Compound; Symmetry; Method; E_coh [eV per atom]
ScNbMo4; No. 216; ML-DFT (r2SCAN); 5.50
NaBa2NpO6; No. 12; ML-DFT (r2SCAN); 5.54
Ti4CN; No. 109; ML-DFT (r2SCAN); 6.30
EuY3Zn9Cu6Pt; No. 25; ML-DFT (r2SCAN); 3.22
VCr4Nb8; P-3m1; ML-DFT (r2SCAN); 5.26
Hf3W3Mo3C8; P31m; ML-DFT (r2SCAN); 7.50
SrPtCu; No. 74; ML-DFT (r2SCAN); 4.32
CsCoCu3Ni3; No. 12; ML-r²SCAN+rVV10; 3.91
Zn8RuIr7F48; No. 148; ML-DFT (r2SCAN); 3.74
KSrAsS4; No. 11; ML-r²SCAN+rVV10; 3.79
Ga2SbS4; No. 126; ML-r²SCAN+rVV10; 3.67
Eu3Cu4; No. 71; ML-DFT (r2SCAN); 3.28
Ba6Sb3IF2; No. 12; ML-r²SCAN+rVV10; 4.18
Pt2TaFe8; No. 12; ML-DFT (r2SCAN); 5.27
Ag18Bi5TiSe18; No. 1; ML-r²SCAN+rVV10; 3.16
Zr3Cr2Mn; P4/mmm; ML-DFT (r2SCAN); 4.51
Zr20Ga4Bi9; No. 115; ML-DFT (r2SCAN); 4.89
LiTlSe2; No. 5; ML-r²SCAN+rVV10; 3.00
La10AuNb5S4; No. 123; ML-DFT (r2SCAN); 5.29
Mo2MnSi; No. 71; ML-DFT (r2SCAN); 4.95
Cu3Ag6Zn2Al2; No. 217; ML-DFT (r2SCAN); 3.04
Al6V2Cu9Ni10Pt; No. 160; ML-DFT (r2SCAN); 4.54
Al7Sb; No. 187; ML-DFT (r2SCAN); 3.26
HfCo6As6; No. 191; ML-DFT (r2SCAN); 4.27